{"compound": "YAlO3 (100) (orthorhombic perovskite type) covered by Os (0001)", "method": "ML-r2SCAN+rVV10 with HSE06 band edges", "n-SBH [eV]": 3.53}
{"compound": "SrF2 (111) (fluorite type) covered by La (001)", "method": "ML-r2SCAN+rVV10 with HSE06 band edges", "n-SBH [eV]": 1.57}
{"compound": "ZnGa2O4 (001) (spinel type) covered by Cu3Au (111)", "method": "ML-r2SCAN+rVV10 with HSE06 band edges", "n-SBH [eV]": 1.29}
{"compound": "PbF2 (111) (fluorite type) covered by Nb (110)", "method": "ML-r2SCAN+rVV10 with HSE06 band edges", "n-SBH [eV]": 2.18}
{"compound": "CaO (110) (rock salt type) covered by Al3Sc (111)", "method": "ML-r2SCAN+rVV10 with HSE06 band edges", "n-SBH [eV]": 1.38}
{"compound": "Ru(0001) on C(001) (diamond structure)", "method": "ML-r2SCAN+rVV10 with HSE06 band edges", "n-SBH [eV]": 4.46}
{"compound": "CaO (110) (rock salt type) covered by Tl (0001)", "method": "ML-r2SCAN+rVV10 with HSE06 band edges", "n-SBH [eV]": 2.03}
{"compound": "Ba(110) on LaScO3(100) (orthorhombic perovskite structure)", "method": "ML-r2SCAN+rVV10 with HSE06 band edges", "n-SBH [eV]": 1.26}
{"compound": "TiO2 (001) (anatase structure) covered by Ti (0001)", "method": "ML-r2SCAN+rVV10 with HSE06 band edges", "n-SBH [eV]": 0.00}
{"compound": "Co(0001) on BaSO4(100) (baryte structure)", "method": "ML-r2SCAN+rVV10 with HSE06 band edges", "n-SBH [eV]": 3.27}
{"compound": "Pb(111) on Li2CO3(001) (zabuyelite structure)", "method": "ML-r2SCAN+rVV10 with HSE06 band edges", "n-SBH [eV]": 3.43}
{"compound": "YVO4 (110) (zircon type) covered by Mo (110)", "method": "ML-r2SCAN+rVV10 with HSE06 band edges", "n-SBH [eV]": 0.36}
{"compound": "La(111) on Li-ended LiAlO2(101) (γ-LiAlO2 structure)", "method": "ML-r2SCAN+rVV10 with HSE06 band edges", "n-SBH [eV]": 1.27}
{"compound": "Li2SiO3 (100) (lithium metasilicate type) covered by Cu3Au (111)", "method": "ML-r2SCAN+rVV10 with HSE06 band edges", "n-SBH [eV]": 3.72}
{"compound": "Pt(001) on TiO2-ended BaTiO3(001) (cubic perovskite structure)", "method": "ML-r2SCAN+rVV10 with HSE06 band edges", "n-SBH [eV]": 0.52}
{"compound": "InTaO4 (010) (wolframite type) covered by Pb (111)", "method": "ML-r2SCAN+rVV10 with HSE06 band edges", "n-SBH [eV]": 1.93}